Q: What does ML-r2SCAN+rVV10 and r2SCAN give for Cs2Al2TeS3 (space group C2)?
A: The maximum energy harvesting figure of merit is 0.80 GPa.

Q: What does ML-r²SCAN give for AgHg2AlS4 (space group I-42m)?
A: The maximum energy harvesting figure of merit is 4.77 GPa.

Q: What does ML-r²SCAN give for Au2SrF8 (space group I422)?
A: The maximum energy harvesting figure of merit is 0.00 GPa.

Q: What does ML-r2SCAN+rVV10 and r2SCAN give for Cd4Se3S (space group Pmn21)?
A: The maximum energy harvesting figure of merit is 1.60 GPa.

Q: What does ML-r²SCAN give for NaTaSi2O7 (space group Pc)?
A: The maximum energy harvesting figure of merit is 6.15 GPa.

Q: What does ML-r²SCAN give for Zn3P2S8 (space group P-4n2)?
A: The maximum energy harvesting figure of merit is 0.00 GPa.

Task: estimate the ML-r²SCAN result for GdScAs2O8 (space group I-4m2).
Answer: maximum energy harvesting figure of merit 1.23 GPa

Task: estimate the ML-r²SCAN result for CrSr3Si3N8 (space group P3m1).
Answer: maximum energy harvesting figure of merit 2.75 GPa